Source of all values: a machine-learned model estimating the named method's output, not calculations or measurements. Some random noise has been added.

The ML-HSE06 number for the binding energy (positive if they attract) (between neutral defects) of the Sc_{Si}-Au_{i} associate in Si is 2.7 eV.
With exchange and correlation described by ML-HSE06, the binding energy (positive if they attract) (between neutral defects) for Be on Sn's site next to Br on O's site in alpha-SnO (P4/nmm) is 1.5 eV.
With ML-HSE06, the interstitial detachment energy (cost of moving the added interstitial far from the cluster, all species neutral) for Si containing a single Al interstitial attached to a vacancy decorated with four Zn on adjacent substitutional sites is about 3.0 eV.
What does ML-r2SCAN+rVV10 give for the work of separation of an overlayer of Au(111) on HfO2(-111) (baddeleyite type) with 8.0e14 Cl atoms per square centimetre at the buried interface (remark: this method failed a lab check: a work of adhesion's change between two substrates)? 0.79 J/m2.
Method: ML-HSE06; property: interstitial-to-cluster binding energy; structure: a complex of one vacancy and four As on adjoining lattice sites in germanium with W at an interstitial site attached (remark: all defects neutral); value: 2.07 eV.
Using ML-HSE06, we find that the complex binding energy for neutral defects (isolated defects minus complex) for a Ge–Fe defect pair (Ge_Si–Fe_i) in silicon (Si) is -0.1 eV.
Result for TaN-terminated TaN(11-21) (ε-TaN type) coated with Pb(001), with 3.8 atoms of S per square nanometre at the boundary (remark: this method has passed no lab check, and failed one on pairs that react), ML-r2SCAN+rVV10 level, work of adhesion (energy per area to part the interface into relaxed surfaces, leaving the impurity where the energy is lower): about 1.05 J/m2.
For a cluster of two Sn substituted next to a vacancy in Si-I after capturing an interstitial Cr atom, the incremental binding energy (separate cluster and interstitial minus the combined complex, all neutral) at the ML-HSE06 level of theory is 1.9 eV.
In this work, the segregation energy (dopant energy at the best interface site minus that inside the semiconductor) for Ga substituting for Si at the interface of SiGe(100) with an overlayer of Ti2AlC (remark: an idealized interface) at the ML-r²SCAN level is -0.43 eV.
The ML-HSE06 data give the binding energy E$_b$ for neutral defects (energy cost of separating the pair) for the complex formed by F at an interstitial site and a P-for-Hf substitution in monoclinic HfO$_2$ as 3.9 eV.
For reference, the ML-HSE06 binding energy (positive if they attract) (between neutral defects) for the As(Si)–La(Si) complex in zincblende Si0.5Ge0.5 (F-43m, ordered mixed crystal) is 1.33 eV.
For interstitial copper next to a zirconium substitutional on germanium in zinc blende Si0.5Ge0.5 (#216, ordered alloy phase), the ML-HSE06 pairing energy (> 0 is attractive) for neutral pair from neutral constituents is 1.0 eV.
With the ML-HSE06 functional, the overall binding energy for the B3V cluster in silicon (remark: all defects neutral) works out to 1.61 eV.
